A machine-learned model estimated all of the following values to approximate the stated functional; they are not calculations or measurements. Some random noise has been added.

For a vacancy whose nearest neighbours include four Zn in diamond-cubic germanium after capturing a single aluminum interstitial (remark: all defects neutral), ML-estimated HSE06 gives the binding energy of the added interstitial as 2.9 eV.
Evaluating the Eb for neutral pair from neutral constituents (positive if bound) for a pair made of scandium at the zinc position and antimony at the sulfur position in zinc-blende ZnS with ML-estimated HSE06 gives about 2.4 eV.
Using ML-estimated r2SCAN+rVV10, we find that the work of separation (relaxed separated slabs minus the joined interface, per unit area, with the impurity on its preferred side) for lanthanum hexaboride (111) (calcium hexaboride type) coated with aluminum (111), with 4.5 fluorine atoms per square nanometre at the boundary (remark: this method has passed no lab check, and failed one on pairs that react) is 0.79 J/m2.
Density functional theory with ML-estimated HSE06 puts the E_b (neutral defects, positive if bound) for the zinc-barium pair (Zn_i–Ba_Si) in silicon (Si) at 2.9 eV.
The ML-estimated r2SCAN data give the segregation energy (dopant energy at the best interface site minus that inside the semiconductor) for one chlorine atom in an interstitial position at the junction of YPb2 and silicon (111) (remark: an idealized interface) as -5.46 eV.
Within ML-estimated HSE06, the binding energy (positive if they attract) (between neutral defects) for P at the Zn position complexed with an interstitial F atom in B4 OZn comes to about 3.5 eV.
We consider the strontium (111)/tantalum hemicarbide (01-11) (anti-CdI2 type) interface with phosphorus at 1.44 monolayer coverage (remark: this method has passed no lab check, and failed one on pairs that react), for which the ML-estimated r2SCAN+rVV10 interfacial work of separation is about 2.06 J/m2.
For a monovacancy with one Mg and one Be substituted in its first shell in Si-I, the overall cluster binding energy (all species neutral, positive when more stable than the fully separated parts) expected from ML-estimated HSE06 is about 4.2 eV.
Our ML-estimated HSE06 estimate of the pairing energy (isolated neutral defects minus neutral pair, positive if bound) for the nearest-neighbour configuration of phosphorus occupying one Se site and a single tungsten adatom in ML tungsten diselenide is 0.6 eV.
The ML-estimated HSE06 functional places the interstitial trapping energy for the complex formed when a single cobalt interstitial joins a complex of one vacancy and one Mg on adjoining lattice sites in diamond cubic Si (remark: all defects neutral) at 2.5 eV.
Density functional theory with ML-estimated HSE06 puts the E_b for neutral pair from neutral constituents (positive if bound) for the Cr_Si-Na_i complex in zinc blende SiGe (ordered alloy) at 1.3 eV.
ML-estimated HSE06 puts the pair binding energy for neutral pair from neutral constituents (> 0 is attractive) for an iron atom occupying a molybdenum lattice site next to a silicon atom occupying a sulfur lattice site in 2H-MoS₂ at 1.3 eV.
Result for the Si-Hf pair (Si_W–Hf_i) in 2H-WS2 (P63/mmc), ML-estimated HSE06 level, pair binding energy (isolated defects minus complex) for neutral pair from neutral constituents: about 2.07 eV.
Estimated association energy (energy released on pairing, with all species neutral) for one zirconium atom adsorbed on the sheet and hydrogen substituting for S side by side in ML molybdenum disulfide (ML-estimated HSE06): 1.53 eV.
Note that the ML-estimated r2SCAN dopant segregation energy (positive if the dopant prefers the semiconductor interior to every interface site) for interstitial copper at the plane of contact between lutetium (hcp) and silicon (111) (remark: an idealized interface) is -2.4 eV.
In this work, the relaxed film-substrate work of separation for the indium (101)/Ta-ended tantalum nitride (0001) (tungsten carbide structure) boundary decorated with nitrogen at an areal density of 13.5 nm^-2 (remark: this method has passed no lab check, and failed one on pairs that react) at the ML-estimated r2SCAN+rVV10 level is 1.39 J/m2.
System: the (S(i)–Cu(Sc)) defect complex in C-type Sc2O3; functional: ML-estimated HSE06; binding energy (positive if they attract) (between neutral defects): 2.60 eV.
Based on ML-estimated r2SCAN, the work of separation (relaxed separated slabs minus the joined interface, per unit area, with the impurity on its preferred side) for molybdenum (110) on niobium monoboride (111) (CrB type) with sulfur impurities at 3.9e14 cm⁻² between them (remark: not checked against measurements) is estimated at about 1.9 J/m2.
